Machine-learning estimates, not calculations

We ran ML-predicted DFT-HSE06 on a vacancy–As defect pair (VGa–AsZn) in indium gallium zinc oxide in P2/m (alloy in an ordered configuration) and found that its binding energy Eb for As_Zn³⁺ + V_Ga⁰ → (As_Zn–V_Ga)³⁺ (energy released on pairing) is 0.31 eV.
We ran surrogate DFT-HSE06 on a F–Al defect pair (FC–AlSi) in 4H-carborundum and found that its binding energy Eb for EF at midgap (energy released on pairing) is 1.39 eV.
We ran ML-estimated DFT-HSE06 on a Mn–K defect pair (Mn_i–K_i) in zinc telluride (remark: shallow levels aren't counted) and found that its transition level ε(2+/+) measured down from the CBM is 1.01 eV.
When a Na–Mg defect pair (NaGa–MgGa) in gallium mononitride is calculated with surrogate DFT-HSE06, the binding energy Eb for Mg_Ga⁰ + Na_Ga⁺ → (Mg_Ga–Na_Ga)⁺ (energy released on pairing) is 0.82 eV.
When a Zr–Re defect pair (ZrSi–ReSi) in low quartz (silicon(IV) oxide) is calculated with ML-estimated DFT-HSE06, the binding energy Eb for neutral pair from neutral constituents (energy released on pairing) is 0.36 eV.
We ran surrogate DFT-HSE06 on a Re–Ba defect pair (ReHf–BaHf) in monoclinic hafnium(IV) oxide (remark: shallow levels aren't counted) and found that its transition level ε(0/-) measured from the VBM is 3.07 eV.
We ran ML-predicted DFT-HSE06 on a Si–Sc defect pair (SiO–ScAl) in α-aluminum(III) oxide in R-3c and found that its binding energy Eb for neutral pair from neutral constituents (energy released on pairing) is 0.48 eV.
When W on In's site next to W on In's site in bixbyite In2O3 in Ia-3 is calculated with estimated DFT-HSE06 (remark: shallow levels aren't counted), the transition level ε(5+/4+) measured from the VBM is 1.85 eV.
We ran ML-DFT-HSE06 on C on O's site next to a vacancy of O in rutile TiO2 in P42/mnm and found that its binding energy Eb for C_O⁰ + V_O²⁺ → (C_O–V_O)²⁺ (energy released on pairing) is 0.58 eV.
When a Li–Sr defect pair (Li_i–Sr_Si) in sinoite (disilicon dinitride oxide) is calculated with ML-DFT-HSE06 (remark: shallow levels aren't counted), the transition level ε(-/3-) measured from the VBM is 6.45 eV.
When a Pd–N defect pair (PdSi–NSi) in elemental silicon is calculated with surrogate DFT-HSE06, the binding energy Eb for neutral pair from neutral constituents (energy released on pairing) is 1.55 eV.
We ran ML-predicted DFT-HSE06 on a Mg–Fe defect pair (MgZr–FeZr) in baddeleyite (zirconium(IV) oxide) and found that its binding energy Eb for Fe_Zr⁰ + Mg_Zr⁰ → (Fe_Zr–Mg_Zr)⁰ (energy released on pairing) is 0.66 eV.